Surrogate-model predictions

1. orthorhombic Pt3Ge2(101) on an orthorhombic Cd2GeAs4(001) substrate: surrogate r2SCAN+rVV10 (remark: this method failed a lab check: work of separation) work of interfacial separation 1.23 J/m^2
2. hexagonal V2AlC(0001) on a hexagonal Na3As(0001) substrate: surrogate r2SCAN+rVV10 (remark: this method failed a lab check: work of separation) work of interfacial separation 0.98 J/m^2
3. cubic Ca(111) on a cubic Pt(100) substrate: surrogate r2SCAN+rVV10 work of interfacial separation 4.08 J/m^2
4. cubic NbRh3(111) on a cubic Ge(100) substrate: surrogate r2SCAN+rVV10 (remark: this method failed a lab check: work of separation) work of interfacial separation 3.04 J/m^2
5. tetragonal Nb5Ge3(110) on a cubic Nb3Al2C(110) substrate: surrogate r2SCAN+rVV10 work of interfacial separation 4.17 J/m^2
6. tetragonal YSi2(001) on a hexagonal Lu(0001) substrate: surrogate r2SCAN+rVV10 work of interfacial separation 3.03 J/m^2
7. cubic Cu(110) on a tetragonal CaMoO4(101) substrate: surrogate r2SCAN+rVV10 (remark: this method failed a lab check: work of separation) work of interfacial separation 0.9 J/m^2
8. tetragonal InBi(102) on an orthorhombic Cu2GeTe3(121) substrate: surrogate r2SCAN+rVV10 work of interfacial separation 0.61 J/m^2
9. hexagonal Mg(10-10) on a tetragonal ZrH2(101) substrate: surrogate r2SCAN+rVV10 work of interfacial separation 1.56 J/m^2
10. Ni(001) on TaSi2(0001) (C40 structure): surrogate r2SCAN+rVV10 (remark: this method has passed no lab check, and failed one on pairs that react) work of separation (WoS) 5.15 J/m^2
11. hexagonal SrPd5(0001) on an orthorhombic WTe2(001) substrate: surrogate r2SCAN+rVV10 work of interfacial separation 1.52 J/m^2
12. Ti(0001) on top of CrB-structured YSi(010): surrogate r2SCAN+rVV10 (remark: this method has passed no lab check, and failed one on pairs that react) work of separation (WoS) 2.46 J/m^2
13. cubic BaSe(100) on an orthorhombic GeSe(100) substrate: surrogate r2SCAN+rVV10 work of interfacial separation 0.52 J/m^2
14. trigonal GaPO4(10-10) on a rhombohedral Ba3V2O8(0001) substrate: surrogate r2SCAN+rVV10 work of interfacial separation 0.45 J/m^2
15. cubic Ir(110) on a monoclinic LaTaO4(001) substrate: surrogate r2SCAN+rVV10 (remark: this method failed a lab check: work of separation) work of interfacial separation 1.71 J/m^2
16. Fm-3m DyH2(111) on P63/mcm Ti5Si3(0001): surrogate r2SCAN+rVV10 work of interfacial separation 2.16 J/m^2